Values estimated by a neural network for known or invented materials (not calculations)

- DyV₈O₁₂ (space group Imm2): ML-r2SCAN+U formation energy -2.6 eV per atom
- KIn₂Ga₂Br₉F₂ (space group Cm): ML-optB86b-vdW formation energy -1.2 eV per atom
- TeP₇H₃W₃O₂₁ (space group P-1): ML-HSE06 formation energy -1.8 eV per atom
- Ca₃SnTe₄ (space group Pmmm): ML-r2SCAN+rVV10 formation energy -1.5 eV per atom